Task: estimate the ML-r2SCAN meta-GGA result for Zr3TiAlIr in P63/mmc.
Answer: plasma frequency 2.50 eV